ScNbF<sub>7</sub> in Imm2, No. 44 | ML-r2SCAN+rVV10 shifted to the HSE06 gap | n<sub>∞</sub> 1.541
ReCo<sub>3</sub>Ni<sub>3</sub> in P2<sub>1</sub>/m, No. 11 | ML-r2SCAN | spin polarization ratio at the Fermi energy (absolute value) 36.3 %
Cs<sub>2</sub>Te (cesium telluride) in P6<sub>3</sub>/mmc, No. 194 | ML-r2SCAN+rVV10 | stiffness coefficient c<sub>12</sub> 12 GPa
NaTaO<sub>2</sub>(CO<sub>3</sub>) in P2/c, No. 13 | ML-r2SCAN | lattice vibrational free energy at 298 K 61 meV per atom
ZnPS<sub>4</sub> in C2/m, No. 12 | ML-r2SCAN+rVV10 | amorphous limit of the lattice thermal conductivity 0.581 W/m·K
NbMoC in Fdd2 | ML-r2SCAN+rVV10 | volume per atom 13.2 A^3/atom
Ca2Sr(O2)3 in C2/m | ML-r2SCAN | magnetic moment per atom 0.000 Bohr magnetons per atom
amorphous Si67Mo20Al13 oxide | ML-r2SCAN with HSE06's shift (remark: a learned potential made the glass; this method failed a lab check) | refractive index at 633 nm 1.602
R3m NiS(11-20) on Ibam V6Si5(110) | ML-r2SCAN+rVV10 | contact potential across the interface 0.83 eV
Cu<sub>3</sub>TiTe<sub>4</sub> in P-43m, No. 215 | ML-r2SCAN | volume-normalized absorption cross section of a small nanosphere in water (400–700 nm) 10.5 μm²/μm³
Sr<sub>4</sub>Sb<sub>6</sub>O<sub>13</sub> in Amm2, No. 38 | ML-HSE06 | predicted minimum direct band gap 3.26 eV
Sr<sub>4</sub>CoRe<sub>2</sub>O<sub>12</sub> in R-3m, No. 166 | ML-HSE06 | linear birefringence 0.028